Surrogate-model predictions

At the ML-estimated r²SCAN+rVV10 level, P21/c MoO2(100) on Pm-3m VIr3(111) shows a work of separation (WoS) of 2.77 J/m^2.